Machine-learning estimates, not calculations

[surrogate r2SCAN] SiC (space group F-43m), N migration by the vacancy mechanism, 3C, on Si's site, paired with a vacancy of Si, charge -2: migration barrier = 5.53 eV